Estimates for ideal, clean interfaces

When I41md NbP(001) on Fd-3m Si(111) is calculated with estimated r2SCAN+rVV10 (remark: this method failed a lab check: work of separation), the interface separation energy is 3.77 J m⁻².